Estimates, from a fitted model

Columns: ML-estimated enthalpy of formation from the elements [eV per atom]; ML-estimated bulk modulus B [GPa]
Er₂Si = -0.72, 72
P4/ncc As₅Si₃ = -0.13, 43.7
Sm2FeO3 = -3.0, 130
KBrO2F2 = -1.1, 16.5
V₂Ni₃SeO₁₁ = -1.6, 100
LuGaO₃ = -3.1, 187
K₅Gd₉Al₃BiO₂₂ = -3.2, 110
BaB₆O₁₀ = -2.8, 55
ScI3 = -1.4, 13.9
Sr₉ZrS₃O₂₀ = -2.9, 74
Mg₀.₉₇Fe₀.₀₃O = -3.1, 166
Ca₅Ti₃F₂₂ = -3.9, 46.9
NaBa₂ = -0.04, 8.9
DyMg₃Sb₂P = -0.8, 49.7
Te₀.₀₇Se₀.₉₃ = 0.02, 15.7
Na10LuTa2BrO11 = -2.5, 65
Ca2Br2O = -2.8, 34.2
SiRh₂O₅ = -1.7, 174
SmGa5 = -0.41, 70
Mg₃PN = -0.9, 93
NiNa3 = 0.13, 15.2
Tm₄Pt₃ = -1.2, 110
HoP₂ = -1.2, 89
RhPt4 = 0.03, 265